- P63/mmc Ti3AlC2(0001) on Fm-3m ZrO2(111): ML-r2SCAN+rVV10 with HSE06 band edges (remark: this method failed a lab check) electron injection barrier 0.68 eV
- interface of LaScO3 with YScxIn1−xO3 (x = 0.5), coherently strained to (001)-oriented LaScO3: an ML model of a dielectric-dependent hybrid + SOC (remark: this method failed a lab check) Ec(YSc0.5In0.5O3) - Ec(LaScO3) 0.06 eV
- (001)-oriented Ba1 Sc2 Se4 surface in Pnma: ML-r²SCAN valence band maximum below the vacuum level 5.51 eV
- interface of In0.375Al0.0625Ga0.5625As with InxAl1−xP (x = 0.8125), coherently strained to (001)-oriented InP: ML-HSE06 + SOC (remark: this method failed a lab check) Ev(In0.375Al0.0625Ga0.5625As) - Ev(In0.8125Al0.1875P) 0.50 eV
- copper-selenium glass (17 at.% Cu and 83 at.% Se): ML-r2SCAN+rVV10 (remark: a learned potential made the glass) formation energy E_f 0.00 eV per atom
- B2 Lu2 O11 Ru1 W1 in C2/m: ML-HSE06 electronic dielectric constant 4.59
- largely disordered LuZr on amorphous HfO2 with 4.5 O/nm² between them: ML-r²SCAN (remark: a learned potential made the glass; this method failed a lab check) effective work function (EWF) 3.39 eV
- Na1 O8 Rb3 Ru2 in P-3m1, point defect Mg_Na, at the chemical potential limit most favorable to the defect: ML-r2SCAN with HSE06 band edges (remark: further charges may be stable) defect formation energy E^f for a mid-gap Fermi level 0.37 eV
- B1 Cr2 in I4/mcm: ML-PBEsol bulk resistivity at room temperature 26.3 μΩ cm
- film of NiSi2 on β-Ga2O3(100): ML-r²SCAN specific interface energy γi 0.50 J/m^2
- glassy molybdenum-iron-zirconium-tungsten (53 at.% Mo, 28 at.% Fe, 16 at.% Zr and 3 at.% W): ML-r²SCAN (remark: a learned potential made the glass) gravimetric density 9.04 g/cm^3
- Cd5 S1 Te4 in P3m1, point defect F_S: an ML model of the study of a defect (r2SCAN+rVV10, against HSE06's band edges, with one trapped carrier's self-interaction removed) (remark: further charges may be stable) defect formation enthalpy at mid-gap EF under the growth conditions most favourable to the defect 0.92 eV
- (111)-oriented Au2 Na2 S1 Se1 surface in Amm2: ML-r²SCAN valence band maximum below the vacuum level 4.89 eV
- C1 Sc4 in Cmce: ML-r²SCAN predicted VBM–CBM gap 0.00 eV
- Bi1 F6 Mn1 in P21/c: ML-r2SCAN+U+rVV10 and HSE06 static εr 12.5
- glassy titanium-aluminum-hafnium-silicon (41 at.% Ti, 23 at.% Al, 16 at.% Hf and 20 at.% Si): ML-r²SCAN (remark: a learned potential made the glass) formation energy E_f -0.38 eV per atom